Approximate values from a learned model for known or invented materials.

When amorphous Ga68La32 oxide is calculated with ML-r²SCAN (remark: a learned potential made the glass), the formation energy is -2.7 eV/atom.